Machine-learning estimates, not calculations

- HfO<sub>2</sub> (Pca2<sub>1</sub>), nearest-neighbor Lu<sub>Hf</sub>–Ti<sub>Hf</sub> pair: surrogate HSE binding energy (positive if they attract) (Lu_Hf(-1) + Ti_Hf(0) → Lu_Hf–Ti_Hf(-1)) 0.12 eV
- θ-Al<sub>2</sub>O<sub>3</sub> (C2/m), nearest-neighbor P<sub>Al</sub>–Si<sub>Al</sub> pair: estimated HSE binding energy (positive if they attract) (P_Al(0) + Si_Al(+1) → P_Al–Si_Al(+1)) 0.32 eV
- cubic Y2O3 (Ia-3), C on O's site next to Mg on Y's site: ML-estimated HSE (remark: shallow levels aren't counted) transition level below conduction band (+5/+3) 3.27 eV
- 2H-MoS2 (P63/mmc), Hf on Mo's site next to Y on Mo's site: ML-estimated HSE (remark: shallow levels aren't counted) transition level above valence band (-1/-2) 0.55 eV
- tungstenite (WS<sub>2</sub>) (P6<sub>3</sub>/mmc), nearest-neighbor S<sub>W</sub>–V<sub>S</sub> pair: estimated HSE binding energy (positive if they attract) (S_W(-1) + v_S(-1) → S_W–v_S(-2)) 0.65 eV
- SiC (F-43m), diffusion of C-site S via C vacancies, 3C, 2- charge state: ML-predicted r²SCAN migration barrier 4.05 eV
- diamond cubic Si (Fd-3m), Be on Si's site next to a vacancy of Si: surrogate HSE binding energy (positive if they attract) (Be_Si(-2) + v_Si(+2) → Be_Si–v_Si(0)) 2.08 eV
- wurtzite GaN (P63mc), Ag on Ga's site next to As on N's site: ML-predicted HSE binding energy (positive if they attract) (Ag_Ga(+1) + As_N(+1) → Ag_Ga–As_N(+2)) 1.68 eV
- diamond-cubic Ge (Fd-3m), Ru on Ge's site next to interstitial Cr: surrogate HSE binding energy (positive if they attract) (Ru_Ge(0) + Cr_i(0) → Ru_Ge–Cr_i(0)) 0.97 eV
- cuprite Cu<sub>2</sub>O, nearest-neighbor Sb<sub>Cu</sub>–Sr<sub>Cu</sub> pair: ML-HSE (remark: shallow levels aren't counted) transition level above valence band (+3/+2) 0.4 eV
- B4 ZnO, nearest-neighbor Mg<sub>Zn</sub>–C<sub>i</sub> pair: estimated HSE binding energy (positive if they attract) (Fermi level at mid-gap) 0.08 eV
- cubic BAs, complex formed by an interstitial Li atom and an interstitial vanadium atom: ML-HSE binding energy (positive if they attract) (Li_i(+1) + vanadium_i(0) + e⁻ → Li_i–vanadium_i(0)) 0.69 eV
- anatase TiO<sub>2</sub>, nearest-neighbor Mn<sub>Ti</sub>–Na<sub>Ti</sub> pair: ML-estimated HSE (remark: shallow levels aren't counted) transition level above valence band (0/-1) 1.33 eV
- β-Ga<sub>2</sub>O<sub>3</sub>, nearest-neighbor Sn<sub>Ga</sub>–Li<sub>i</sub> pair: estimated HSE (remark: shallow levels aren't counted) transition level above valence band (+2/0) 4.13 eV
- MgO (Fm-3m), I migration by the interstitial mechanism, rock-salt, charge +1: ML-predicted r²SCAN migration barrier 1.72 eV
- beta-Si3N4 (P63/m), Ag on Si's site next to Mg on Si's site: ML-predicted HSE binding energy (positive if they attract) (Ag_Si(-1) + Mg_Si(-1) → Ag_Si–Mg_Si(-2)) 0.29 eV